- SiGe (Ge fraction 0.9375)/Ge, (001) orientation, at the in-plane lattice constant of GaAs: ML-HSE06+SOC predicted first layer's gap 0.76 eV
- InP/InAsP (P fraction 0.9375), (001) orientation, at the in-plane lattice constant of GaAs: ML-HSE06+SOC predicted first layer's gap 1.41 eV